Machine-learning estimates, not calculations

{"compound": "2H-Se2W", "space_group": "P63/mmc", "system": "tellurium–tin defect pair (Te_Se–Sn_W)", "method": "estimated HSE06", "binding energy (positive if they attract) (between neutral defects) [eV]": -0.07}
{"compound": "bixbyite In2O3", "space_group": "Ia-3", "system": "tungsten–lanthanum defect pair (W_In–La_In)", "method": "ML-predicted HSE06", "binding energy (positive if they attract) (Fermi level at the conduction band's bottom) [eV]": 0.19}
{"compound": "o-HfO2", "space_group": "Pca21", "system": "zirconium–lutetium defect pair (Zr_Hf–Lu_Hf)", "method": "ML-predicted HSE06", "binding energy (positive if they attract) (Fermi level at mid-gap) [eV]": 0}
{"compound": "4H-CSi", "space_group": "P63mc", "system": "iron–carbon defect pair (Fe_i–C_Si)", "method": "ML-estimated HSE06", "binding energy (positive if they attract) (C_Si(0) + Fe_i(+1) → C_Si–Fe_i(+1)) [eV]": 1.18}
{"compound": "bixbyite O3Y2", "system": "magnesium–aluminum defect pair (Mg_Y–Al_Y)", "method": "surrogate HSE06", "binding energy (positive if they attract) (Al_Y(+1) + Mg_Y(0) → Al_Y–Mg_Y(+1)) [eV]": 0.86}
{"compound": "3C-GaP", "system": "tellurium–iron defect pair (Te_P–Fe_Ga)", "method": "ML-estimated HSE06", "binding energy (positive if they attract) (Fermi level at the valence band's top) [eV]": 0.23}
{"compound": "monoclinic ZrO2", "space_group": "P21/c", "system": "As on Zr's site next to Ga on Zr's site", "method": "ML-predicted HSE06", "binding energy (positive if they attract) (As_Zr(+1) + Ga_Zr(+1) → As_Zr–Ga_Zr(+2)) [eV]": 0.44}
{"compound": "beta-Ga2O3", "space_group": "C2/m", "system": "W on Ga's site next to Y on Ga's site", "method": "ML-HSE06", "binding energy (positive if they attract) (W_Ga(+3) + Y_Ga(0) → W_Ga–Y_Ga(+3)) [eV]": 0.04}
{"compound": "monoclinic HfZrO4 (hafnium zirconium oxide)", "space_group": "Pc", "system": "sodium–phosphorus defect pair (Na_i–P_O), long-range-ordered alloy", "method": "surrogate HSE06", "binding energy (positive if they attract) (P_O(+1) + Na_i(+1) → P_O–Na_i(+2)) [eV]": 0.13}
{"compound": "α-Al2O3", "system": "manganese–fluorine defect pair (Mn_i–F_O)", "method": "ML-predicted HSE06", "binding energy (positive if they attract) (F_O(-1) + Mn_i(-1) → F_O–Mn_i(-2)) [eV]": 1.43}
{"compound": "zinc-blende InP", "space_group": "F-43m", "system": "Li on In's site next to interstitial Fe", "method": "ML-predicted HSE06", "binding energy (positive if they attract) (between neutral defects) [eV]": 2.61}
{"compound": "CaF2", "space_group": "Fm-3m", "system": "P on Ca's site next to S on F's site", "method": "surrogate HSE06", "binding energy (positive if they attract) (between neutral defects) [eV]": 4.68}